ML estimates for materials that may not exist (not first-principles results).

| Compound | Symmetry | Case | Theory | Result |
|---|---|---|---|---|
| Zn$_{2}$MoO$_{5}$ | C2/m | V$_{O}^{0}$ defect | ML-r2SCAN | vacancy-induced change in total magnetic moment 0.005 Bohr magnetons |
| SrLaFeTiSiPd$_{3}$ | P4/nmm | - | ML-PBEsol | Young's modulus E 79 GPa |